Approximate values: calculated results with some random noise added.

Method: approximate r²SCAN; property: segregation energy E_seg from the Si0.5Ge0.5 interior; structure: bismuth replacing germanium or silicon at the interface of Si0.5Ge0.5 grown on (001)-oriented germanium (0.78×10¹⁴ cm⁻²) (remark: the alloy is an ordered stand-in); value: about 0.0 eV.
Here the segregation energy E_seg from the In0.5Ga0.5P interior for Te in place of As or P at the interface of In0.5Ga0.5P on GaAs(001) (1.56×10¹⁴ per cm²) is given by approximate HSE as -0.1 eV.
Note on a substitutional In impurity (Al or Ga site) at the Al0.25Ga0.75As/GaAs(001) interface (1.56×10¹⁴ cm⁻²): segregation energy E_seg from the GaAs interior with approximate r²SCAN is about -0.01 eV.
The predicted segregation energy from bulk Si for H in an interfacial interstitial site of the Ge-on-Si(110) heterostructure (1.59×10¹⁴ cm⁻²), using approximate HSE, is -0.01 eV.
The approximate r²SCAN functional places the segregation energy E_seg from the In0.5Ga0.5P interior for a substitutional Si impurity (Ga or In site) at the In0.5Ga0.5P/GaAs(001) interface (0.78×10¹⁴ cm⁻²) at about 0.04 eV.
Note that the approximate r²SCAN segregation energy E_seg from the AlAs interior for Bi_As at the AlAs/GaAs(001) interface (1.56×10¹⁴ cm⁻²) is -0.37 eV.
[approximate r²SCAN] The segregation energy from bulk Si for the Si0.5Ge0.5/Si(111) heterojunction with Tl on an interfacial Ge or Si site (1.95×10¹⁴ cm⁻²) (remark: the alloy is an ordered stand-in) is -0.3 eV.
The segregation energy E_seg from the Si0.75Ge0.25 interior that approximate HSE assigns to Li (interstitial) at the boundary between the Si0.75Ge0.25 layer and the underlying Si(110) (1.19×10¹⁴ cm⁻²) (remark: the alloy is an ordered stand-in) is 0.0 eV.
